{"compound": "Zr4GeP2", "space_group": "Cmcm", "method": "ML-r²SCAN", "stiffness matrix element C13 [GPa]": 92}
{"compound": "AlPd₂Tm₂", "space_group": "P4/mbm, tetragonal", "method": "ML-r²SCAN", "stiffness matrix element C13 [GPa]": 86}